Properties predicted by machine learning for materials that may not exist (not first-principles results)

We ran ML-r²SCAN on Pd2Ru2La3Ge4 (Immm, orthorhombic) and found that its width of the hyperbolic frequency range is 0.000 eV. We ran ML-r²SCAN on Pd8Cd4O3 (C2/m) and found that its width of the hyperbolic frequency range is 0.000 eV. When Sn8Al6MgCaTe (P4/mmm, tetragonal) is calculated with ML-r²SCAN, the width of the hyperbolic frequency range is 0.000 eV. We ran ML-r²SCAN on Y3InNi5As4 (Pnnm) and found that its width of the hyperbolic frequency range is 0.000 eV. We ran ML-r²SCAN on ordered BaAu3Sn0.5Si0.5 (R-3m, rhombohedral) and found that its width of the hyperbolic frequency range is 0.000 eV. When Sn3Rh9Ca3Sb2 (P-62m, hexagonal) is calculated with ML-r²SCAN, the width of the hyperbolic frequency range is 0.000 eV. When SnZn14Mn2S (P4/mmm, tetragonal) is calculated with ML-r²SCAN, the width of the hyperbolic frequency range is 0.000 eV. We ran ML-r²SCAN on Al7Mg2La3 (R-3m, rhombohedral) and found that its width of the hyperbolic frequency range is 0.000 eV. When Pd4Co14CrMn4Y6 (R-3m, rhombohedral) is calculated with ML-r²SCAN, the width of the hyperbolic frequency range is 0.000 eV. We ran ML-r²SCAN on Y2CdSe3 (Immm, orthorhombic) and found that its width of the hyperbolic frequency range is 0.053 eV. We ran ML-r²SCAN on La4Si2C (Cmce) and found that its width of the hyperbolic frequency range is 0.000 eV. When NdTb3H12 (P-3m1, trigonal) is calculated with ML-r²SCAN, the width of the hyperbolic frequency range is 0.000 eV. We ran ML-r²SCAN on Sn2Cu3Tl (Immm, orthorhombic) and found that its width of the hyperbolic frequency range is 0.000 eV. When AlSc2B2 (Cmmm, orthorhombic) is calculated with ML-r²SCAN, the width of the hyperbolic frequency range is 0.000 eV. We ran ML-r²SCAN on PdNb2Mg3Hf3 (P3m1, trigonal) and found that its width of the hyperbolic frequency range is 0.000 eV. When SnAlNi2 (P2_1/m, monoclinic) is calculated with ML-r²SCAN, the width of the hyperbolic frequency range is 0.000 eV. We ran ML-r2SCAN+rVV10 on VPd3Te4 (R3m, rhombohedral) and found that its width of the hyperbolic frequency range is 0.000 eV. We ran ML-r²SCAN on InRh4Sc3 (R-3m, rhombohedral) and found that its width of the hyperbolic frequency range is 0.000 eV. We ran ML-r²SCAN on Cu5Ga9Hf7Sr (Cm, monoclinic) and found that its width of the hyperbolic frequency range is 0.000 eV. When Sr2La2PdPt2 (C2/m) is calculated with ML-r²SCAN, the width of the hyperbolic frequency range is 0.000 eV. We ran ML-r²SCAN on InScSi (Cmcm, orthorhombic) and found that its width of the hyperbolic frequency range is 0.000 eV. When AmMnSe3 (Cmcm, orthorhombic) is calculated with ML-r²SCAN, the width of the hyperbolic frequency range is 0.000 eV. When BaZn2Ag2 (Cmc21) is calculated with ML-r²SCAN, the width of the hyperbolic frequency range is 0.000 eV. When PbInBa (P6_3/mmc, hexagonal) is calculated with ML-r²SCAN, the width of the hyperbolic frequency range is 0.000 eV. We ran ML-r²SCAN on Cu6Fe2MnSb2As (P-6c2, hexagonal) and found that its width of the hyperbolic frequency range is 0.000 eV. When V3Zn12Ge2Mo (P4_2/m, tetragonal) is calculated with ML-r²SCAN, the width of the hyperbolic frequency range is 0.000 eV. We ran ML-r²SCAN on CaCuGe2BPd3Rh2 (C2/m, monoclinic) and found that its width of the hyperbolic frequency range is 0.000 eV. We ran ML-r²SCAN on Ga2AuMgSr (Ibam, orthorhombic) and found that its width of the hyperbolic frequency range is 0.000 eV. When Zn3Rh2Sc (P2_1/m, monoclinic) is calculated with ML-r²SCAN, the width of the hyperbolic frequency range is 0.000 eV. When Pd9Sn4In3Hf (Fmmm, orthorhombic) is calculated with ML-r²SCAN, the width of the hyperbolic frequency range is 0.000 eV. When W6Nb2CN (C2/m, monoclinic) is calculated with ML-r²SCAN, the width of the hyperbolic frequency range is 0.000 eV. We ran ML-r²SCAN on HfIrEr (Pnma, orthorhombic) and found that its width of the hyperbolic frequency range is 0.000 eV.